Task: estimate the ML model of a dielectric-dependent hybrid + SOC result for PbZr0.5Hf0.5O3/BaSnO3 on PbHf0.75Ti0.25O3(001) (remark: this method failed a lab check).
Answer: electron barrier from the first layer into the second -1.56 eV

Q: What does ML-r2SCAN give for Tb₂MgSi₃ in Pnma?
A: The formation energy is -0.67 eV per atom.

Q: What does ML-r2SCAN give for YPd₅Sn in Pnma?
A: The resistivity at 300 K is 15.3 μΩ cm.

Task: estimate the ML-r2SCAN+rVV10 result for amorphous Ti53P30Si11Ga6 oxide (remark: a learned potential made the glass).
Answer: density 3.17 g/cm³

Task: estimate the ML-r2SCAN result for the PdPt₁₄Al(122) surface in Amm2.
Answer: work function 5.55 eV

Task: estimate the ML-RPBE result for the Li₄CoSiB₂(112) surface in I4/mcm.
Answer: adsorption energy of H by RPBE -0.49 eV

Q: What does ML-r2SCAN give for the Be₂SnGeSb₄(116) surface in I4̄?
A: The ionization potential is 4.81 eV.

Task: estimate the ML-r2SCAN+rVV10 with HSE06 band edges result for ZrSe₂(0001) [P3̄m1] covered by Pd₇Se₂(001) [P2₁/c] (remark: this method failed a lab check).
Answer: electron barrier 0.24 eV

Q: What does ML-r2SCAN+rVV10 give for non-crystalline Se₆₀Y₂₄Si₁₀In₆ (remark: a learned potential made the glass)?
A: The density is 4.79 g/cm³.

Task: estimate the ML-r2SCAN result for Ti6RhAg in F4132.
Answer: formation energy -0.21 eV per atom

Task: estimate the ML-r2SCAN+rVV10 result for Nb2SiS10 in Cccm.
Answer: mean electron effective mass 1.66 electron masses

Task: estimate the ML-r2SCAN+rVV10 result for 1L PdSe₂ contacted by ZrC(100).
Answer: unrelaxed work of separation 1.30 J/m²

Task: estimate the ML-r2SCAN result for a neutral Ti vacancy in TiCoGe in Pnma (Ti-rich).
Answer: formation energy 2.99 eV

Task: estimate the ML-r2SCAN result for the Y₂Fe₁₄B(111) surface in P4₂/mnm.
Answer: surface energy 2.10 J/m²

Q: What does ML-r2SCAN with hybrid band edges give for the Hf₀.₈Ga₀.₂O₁.₉/1L WSe₂ interface (remark: a learned potential made the glass; this method failed a lab check)?
A: The electron barrier is 1.29 eV.

Task: estimate the ML-r2SCAN+rVV10 result for Cs2Ag12Te7 in P-3.
Answer: formation energy -0.30 eV per atom